| crystal | symmetry | theory | result |
|---|---|---|---|
| AgBiCr2Na2O6 | R-3m | ML-HSE06 | high-frequency dielectric constant ε∞ 4.82 |
| F6MnV | Fm-3m | ML-HSE06 | high-frequency dielectric constant ε∞ 2.31 |
| AsO4Ta | C2/m | ML-HSE06 | high-frequency dielectric constant ε∞ 3.90 |
| K2C5O5·2H2O | C2/c | ML-HSE06 | high-frequency dielectric constant ε∞ 2.63 |
| C16H11NO3 | P-1 | ML-HSE06 | high-frequency dielectric constant ε∞ 3.16 |
| CuFeO5Sc2 | P63/mmc | ML-HSE06 | high-frequency dielectric constant ε∞ 4.81 |
| Pb2S4Th | I-42d | ML-r²SCAN | electronic part of the relative permittivity at the r²SCAN level 9.4 |
| Cs8Zn3BeTi4O16 | C2 | ML-HSE06 | high-frequency dielectric constant ε∞ 3.08 |
| Ca4Se3S | R3m | ML-HSE06 | high-frequency dielectric constant ε∞ 3.44 |
| Rb4CuAgAs2 | C2/m | ML-r²SCAN | electronic part of the relative permittivity at the r²SCAN level 5.90 |
| FRhS | P63mc | ML-HSE06 | high-frequency dielectric constant ε∞ 7.02 |
| GdAgO3 | Pbcm | ML-HSE06, on the structure from r²SCAN | ion-clamped dielectric constant from the HSE06 hybrid functional 5.54 |
| H4O4P2Zn | Pmma | ML-HSE06 | high-frequency dielectric constant ε∞ 2.57 |
| Cs3RbW2O8 | P-1 | ML-r²SCAN | high-frequency dielectric constant ε∞ 2.66 |
| BePPrSe | P3m1 | ML-r²SCAN | electronic part of the relative permittivity at the r²SCAN level 9.3 |
| In6O8(O2) | P4/mnc | ML-HSE06 | high-frequency dielectric constant ε∞ 4.10 |
| Sr2Al2SiO7 | P-421m | ML-r²SCAN+U and HSE06 | high-frequency dielectric constant ε∞ 2.71 |
| CuInMo3O8 | P63mc | ML-r²SCAN | high-frequency dielectric constant ε∞ 7.80 |
| Cs3Ga13As10 | P42/mmc | ML-r²SCAN | electronic part of the relative permittivity at the r²SCAN level 13.7 |
| Li3V2P2Se10S2 | P-1 | ML-HSE06 | high-frequency dielectric constant ε∞ 6.03 |
| Au2BiCs4P | Amm2 | ML-HSE06 | high-frequency dielectric constant ε∞ 6.39 |
| La3CuO6 | P2/m | ML-r²SCAN | high-frequency dielectric constant ε∞ 5.36 |
| Cs3Rb2InBr6 | C2 | ML-r²SCAN | electronic part of the relative permittivity at the r²SCAN level 2.78 |
| As8Ca7O28Zr | P21/c | ML-HSE06 | high-frequency dielectric constant ε∞ 2.95 |
| F6TaTl | Ia-3 | ML-r²SCAN | high-frequency dielectric constant ε∞ 2.45 |
| BaIn2O3S | Imm2 | ML-r²SCAN | electronic part of the relative permittivity at the r²SCAN level 4.47 |
| GaMoO6Y2 | P21/c | ML-HSE06, on the structure from r²SCAN+U | high-frequency dielectric constant ε∞ 4.49 |
| CaLa2S4 | P1 | ML-r²SCAN | electronic part of the relative permittivity at the r²SCAN level 6.11 |
| Cs8F28Fe7Sb2 | P1 | ML-HSE06 | high-frequency dielectric constant ε∞ 2.39 |
| NbSeI3 | C2/c | ML-r²SCAN | electronic part of the relative permittivity at the r²SCAN level 6.68 |
| fergusonite HoNbO4 | - | ML-r²SCAN | high-frequency dielectric constant ε∞ 4.54 |
| BaGa2O4 | P21/c | ML-HSE06 | high-frequency dielectric constant ε∞ 3.10 |